Predictions of a model fitted to DFT (not simulated directly)

melt-quenched amorphous Si₀.₅₃B₀.₃₅Li₀.₁₂O₁.₆₅ was studied in ML-r²SCAN+rVV10 (remark: a learned potential made the glass), where its elastic modulus (E) equals 50 GPa. Within ML-r²SCAN, a VRh₃ contact on InAlAs₂(110) is found to have a γ_int of 0.5 J m⁻². Within ML-r²SCAN, Cs₂RbCa₃H₉ (R3̄m) is found to have a me* of 0.7 m_e. the Ia3̄ Mg₃P₂(110)/Cmcm La₃TaO₇(110) heterojunction was studied in ML-r²SCAN+rVV10 with HSE06 band edges, where its valence band lineup (film measured from the substrate) equals 1.9 eV. HgGeSe (P3m1) was studied in ML-r²SCAN+rVV10, where its G-modulus equals 10 GPa. Within ML-r²SCAN, Sc₄CrGaFe₅Ag (P6̄m2) is found to have a G-modulus of 51 GPa. Within ML-r²SCAN+rVV10, melt-quenched amorphous In₀.₅₄Ge₀.₄₁Ga₀.₀₅O₁.₇₁ (remark: a learned potential made the glass) is found to have a mass per unit volume of 5.8 g/cm^3. In(101) on LiCl(110) (rock salt structure) was studied in ML-r²SCAN+rVV10 with HSE06 band edges, where its electron barrier height equals 3.7 eV. Within ML-r²SCAN, a C₁₃H₈BrI₂NO(010) slab (P1̄) (from the bulk band edges) is found to have an E_vac − E_VBM of 5.5 eV. SrPd₆Sn₄ (P6̄m2) was studied in ML-r²SCAN, where its bulk resistivity at room temperature equals 31 μΩ cm. an I4/mmm MoSi₂(001) contact on Pnma BaSi₂O₅(100) was studied in ML-r²SCAN+rVV10 with HSE06 band edges (remark: this method failed a lab check), where its electron barrier height equals 4.5 eV. Zr₃Co₂Sb₅ (I4̄) was studied in ML-r²SCAN, where its orientation-averaged linear expansion coefficient α(300 K) equals 11 ppm/K. Within an ML model of the study of a defect (r²SCAN, against HSE06's band edges), Al on the Ta site (Al_Ta) in LaTaO₄ (P2₁/c) (remark: further charges may be stable) is found to have an E_form (mid-gap Fermi level, growth conditions favoring the defect) of 1.0 eV. CsMnP (P4/nmm) was studied in ML-r²SCAN+rVV10, where its me* equals 0.6 m_e. Within ML-r²SCAN with HSE06 band edges, Na on Ga's site in BaGa(BO3)F2 (P-62c) (in the growth that favours it most) (remark: further charges may be stable) is found to have a ΔHf (EF = E_VBM + Eg/2) of 1.1 eV. Within ML-r²SCAN, a RbNbTeO₆(210) slab (P4₁22) is found to have an E_vac − E_VBM of 5.7 eV. The (110) surface of Fe3Pt (Fm-3m) was studied in ML-r²SCAN, where its E_vac − EF equals 4.8 eV. Within ML-PBEsol, ScCoSn₂ (Cmcm) is found to have a bulk modulus B0 of 101 GPa. CuB₃Sb₃Pd (Cmce) was studied in ML-r²SCAN, where its predicted VBM–CBM gap equals 0.0 eV. Within ML-r²SCAN+rVV10, a film of I4₁/amd Sn(110) on Pca2₁ ZrO₂(100) (remark: this method failed a lab check) is found to have a W_sep of 0.6 J m⁻². melt-quenched amorphous Si₀.₄₆Ta₀.₃₇Al₀.₁₇O₂.₁ was studied in an ML model of a learned potential, where its density (d) equals 4.1 g/cm^3. an AlAsP (56.25% P)/In₀.₁₂₅Ga₀.₈₇₅As₀.₅P₀.₅ heterostructure grown on GaAs(001) was studied in ML-HSE06 with spin–orbit coupling (remark: this method failed a lab check), where its valence band lineup (first layer measured from the second layer) equals -0.6 eV. Within ML-r²SCAN+D3, melt-quenched amorphous Se₀.₄₃Te₀.₂₇Si₀.₁₉Ge₀.₁₁ (remark: a learned potential made the glass) is found to have a predicted band gap excluding tail states of 1.5 eV. 1L-ZrS₂/TiS₂ was studied in ML-r²SCAN+rVV10 with HSE06 band edges (remark: this method failed a lab check), where its electron barrier height equals 0.9 eV.